Rough figures, taken from calculations and perturbed at random

Compound & Space group & System & Theory & Remark & Result \\
\hline
baddeleyite-type HfO2 & - & empty O lattice site as a nearest neighbour of a single O vacancy & approximate HSE06 & at or just beyond a band edge in HSE06 & position of the -3/-4 level above the VBM 6.48 eV \\
diamond & - & Al on the C site next to B on the C site & approximate HSE06 & - & transition level above valence band (-1/-2) 3.62 eV \\
zinc-blende GaP & - & Mg atom occupying a Ga site paired with a Ga vacancy & approximate HSE06 & Mg_Ga–v_Ga(-1) can rearrange into a lower defect; Mg_Ga–v_Ga can rearrange into a lower defect & ε(-1/-2) referenced to the valence band edge 0.79 eV \\
monoclinic ZrO2 & P21/c & Ta occupying one Zr site and the Zr vacancy on neighbouring sites & approximate HSE06 & the host may rearrange around Ta_Zr–v_Zr(+1); the host may rearrange around Ta_Zr–v_Zr(0) & +1/0 level, VBM-referenced 2.05 eV \\
β-Ga2O3 & - & 1NN complex of substitutional Zn on the Ga site with C substituting for O & approximate HSE06 & - & ε(+3/0) referenced to the valence band edge 3.1 eV \\
bixbyite In2O3 & - & Ga on In's site next to interstitial F & approximate HSE06 & Ga_In–F_i(+1) can rearrange into a lower defect; Ga_In–F_i(+1) is lower with its parts further apart; Ga_In–F_i can rearrange into a lower defect & transition level above valence band (+1/0) 0.4 eV \\
diamond cubic Si & Fd-3m & Au_Si substitutional defect in the first coordination shell of one In atom in place of a host Si atom & approximate HSE06 & at or just beyond a band edge in HSE06 & +2/+1 ionization level above the VBM 0.4 eV \\